ML-r2SCAN+rVV10 predicts that MgGe2Bi2 in Pm, no. 6 has a reflectance at 633 nm of 58 %. ML-DFT (r2SCAN) predicts that Y5MgIn4 in P4/mmm, no. 123 has a reflectance at 633 nm of 60 %. ML-DFT (r2SCAN) gives Al3Lu2S8 in C2/m a reflectance at 633 nm of 14 %. ML-DFT (r2SCAN) predicts that CeGa12Bi3Pt9Rh4 in P4/mmm has a reflectance at 633 nm of 58 %. ML-DFT (r2SCAN) predicts that Sc2RhIrO8 in Cmmm has a reflectance at 633 nm of 35 %. ML-r2SCAN+rVV10 gives SbP2 in C2/m, no. 12 a reflectance at 633 nm of 42 %. ML-DFT (r2SCAN) gives Y3IrGe3 in Cmcm, no. 63 a reflectance at 633 nm of 44 %. ML-DFT (r2SCAN) predicts that Ba2PtFe2 in C2/m, no. 12 has a reflectance at 633 nm of 46 %. ML-DFT (r2SCAN) predicts that CaAlPd5Sb2 in P4/mmm has a reflectance at 633 nm of 60 %. ML-DFT (r2SCAN) gives Sr4In3 in C2/c, no. 15 a reflectance at 633 nm of 59 %. ML-DFT (r2SCAN) predicts that ZnPd3Cu4 in Cmcm has a reflectance at 633 nm of 64 %. ML-DFT (r2SCAN) predicts that Fe21B8Ru3Pt8 in Pm-3m, no. 221 has a reflectance at 633 nm of 58 %. ML-DFT (r2SCAN) predicts that DyCoSi3 in I4mm, no. 107 has a reflectance at 633 nm of 57 %. ML-DFT (r2SCAN) predicts that HfTiSi in P4/nmm has a reflectance at 633 nm of 52 %. ML-DFT (r2SCAN) predicts that VNi3Al2 in P4/mmm, no. 123 has a reflectance at 633 nm of 47 %. ML-DFT (r2SCAN) predicts that HfFeMnSi2 in I-4m2, no. 119 has a reflectance at 633 nm of 52 %.